Source of all values: a machine-learned model estimating the named method's output, not calculations or measurements. Some random noise has been added.

If you need the E_b (positive if bound) for neutral pair from neutral constituents for the N(P)–C(i) pair in GaP, estimated HSE06 gives 1.94 eV.
Within the estimated HSE06 approximation, the complex binding energy (positive means attraction) for neutral defects for the Ta_B–Li_i center in zinc-blende BN takes the value -0.38 eV.
We report the estimated HSE06 binding energy (neutral pair from neutral constituents, isolated defects minus complex) for the Ta$_\text{Si}$-La$_\text{Si}$ complex in β-Si$_3$N$_4$ as 4.41 eV.
Estimated HSE06 association energy for neutral defects (positive means attraction) for an interstitial Na atom next to an O self-interstitial in monoclinic zirconium dioxide (P2_1/c, #14): 2.41 eV.
Using estimated HSE06, we find that the binding energy (positive if they attract) (between neutral defects) for a complex of O-site S and Sc in an interstitial position in alpha-alumina is about -0.1 eV.
Property: binding energy of the complex (neutral defects, positive if bound); system: a Ni–Nb defect pair (Ni$_{\mathrm{i}}$–Nb$_{\mathrm{Ge}}$) in rutile germania; estimated HSE06 value: 0.62 eV.
Q: What is the estimated HSE06 pair binding energy for neutral defects (isolated defects minus complex) for the (O_i–V_Al) defect complex in corundum (aluminium oxide)? A: about 4.3 eV.
